Estimates, from a fitted model

ML-estimated hardness [gigapascals]
As0.92Cl0.08 = 1.92
Ni11.52Co0.48P5 = 6.1
Sn7Mo3 = 3.62
Mn2N0.3473O0.5667 = 8.5
ZnAlCuS3 (Cmcm) = 3.20
Nd7As5O18 = 5.3
C3GaNi4 (P6_3/mmc) = 5.9
Sr2HfTe2S2 = 2.21
ScSe3Ge = 2.26
Ta0.4Nb0.6C = 16.3
Mg5MoN6 = 8.8
V2.29Cr0.288Nb0.012Ti0.41O5 (C2/c) = 11.8
Ti0.95Hf0.05C = 29.2
Ti0.6V0.4C = 33.2
Ti0.5V0.5Si = 11.0
Ti2Rh3 = 5.7
Ti0.01V0.99C = 30.7
RbNbIn2O6 = 6.1
Nb6Ni9Te8 = 3.82
Zr2Al0.07Sb0.93C = 5.9
Ta0.01W0.99B = 29.8
CaMn2 = 3.67
V3RuC2 = 11.0
HfCu = 3.55
Ti1.0152V0.0648Sc0.9Cr4.02 = 7.4
Si4Se = 5.7
SrDyZnS3 = 3.07
FeCoNiP = 5.2
Rb3Ta2SbO11 = 4.06
Li0.03Cu0.02Te2.9As1.9 (C2/m) = 1.62
Ca0.931Mg1.9992Sc0.0618Al0.008 = 2.07
KNaLa2S4 = 1.90